Estimates, from a fitted model

Each compound, then its ML-estimated thermal conductivity [W/(cm K)]
NbSeAs | 0.062
SnC | 1.6
LiTmTe₂ (space group R-3m) | 0.016
BaSiAs₂ | 0.027
KAg2BiF6 | 0.0048
Ba₃GaSb₃ | 0.009
Ag₃NbS₃.₁₂Te₀.₈₈ | 0.0073